Estimated by a model fitted to DFT

When C2/m TaSb2(001) on Pm-3m TiRu(110) is calculated with ML-estimated r²SCAN+rVV10, the work of separation is 3.95 J/m².

When Rh(100) on top of InP(100) is calculated with ML-estimated r²SCAN+rVV10 (remark: this method failed a lab check: work of separation), the work of separation is 3.71 J/m².

We ran ML-estimated r²SCAN+rVV10 on V(110) on top of SrIn2O4(100) (remark: this method failed a lab check: work of separation) and found that its work of separation is 4.25 J/m².

When Rh(111) on top of CsHgF3(110) is calculated with ML-estimated r²SCAN+rVV10 (remark: this method failed a lab check: work of separation), the work of separation is 1.19 J/m².

We ran ML-estimated r²SCAN+rVV10 on In(110) on top of Fe2O3(01-12) (remark: this method failed a lab check: work of separation) and found that its work of separation is 0.93 J/m².

We ran ML-estimated r²SCAN+rVV10 on a Ti(0001) coating on TiSi(110) (remark: this method has passed no lab check, and failed one on pairs that react) and found that its work of separation is 3.85 J/m².

We ran ML-estimated r²SCAN+rVV10 on MgH2(100) on top of rhombohedral LaAlO3(11-20) and found that its work of separation is 1.91 J/m².

When HfRu(111) on top of BaNbO3(111) is calculated with ML-estimated r²SCAN+rVV10, the work of separation is 3.19 J/m².

We ran ML-estimated r²SCAN+rVV10 on I-42m Cu2CdSnS4(103) on I4/mmm BaO2(110) and found that its work of separation is 0.71 J/m².

When an In(101) coating on V2O5(001) is calculated with ML-estimated r²SCAN+rVV10 (remark: this method failed a lab check: a work of adhesion's change between two substrates), the work of separation is 0.85 J/m².

We ran ML-estimated r²SCAN+rVV10 on a Ba(110) coating on V2C(110) (remark: this method has passed no lab check, and failed one on pairs that react) and found that its work of separation is 1.98 J/m².

When ZrN(100) on top of MoB(001) is calculated with ML-estimated r²SCAN+rVV10, the work of separation is 3.73 J/m².

When P63/mmc Cd(0001) on Fm-3m Pt(111) is calculated with ML-estimated r²SCAN+rVV10, the work of separation is 2.71 J/m².

We ran ML-estimated r²SCAN+rVV10 on hexagonal La(0001) on top of Na3OCl(110) (remark: this method failed a lab check: work of separation) and found that its work of separation is 1.02 J/m².

When Im-3m Li(100) on Pnma ScAlO3(100) is calculated with ML-estimated r²SCAN+rVV10 (remark: this method failed a lab check: work of separation), the work of separation is 1.38 J/m².

When WSi2(110) on top of MgAu(111) is calculated with ML-estimated r²SCAN+rVV10, the work of separation is 2.55 J/m².